Estimated by a model fitted to DFT

ML-r2SCAN+rVV10 predicts that the Sr<sub>3</sub>Sn<sub>2</sub>O<sub>7</sub>(100)/InP(100) interface has a work of separation of 1 J/m².
ML-r2SCAN+rVV10 gives the VH<sub>2</sub>(111)/YCo<sub>5</sub>(10-10) interface a work of separation of 2.9 J/m².